Surrogate-model predictions

Q: What does surrogate r²SCAN+rVV10 give for the W (100) (Im-3m)/AgInSe2 (110) (I-42d) interface (remark: this method failed a lab check: work of separation)?
A: The ideal work of separation is 2.5 J/m2.